Output of a DFT surrogate for possibly hypothetical materials (not first-principles results).

[ML-DFT-r2SCAN] Sr7Au3 [P6_3mc]: room-temperature resistivity = 98 μΩ·cm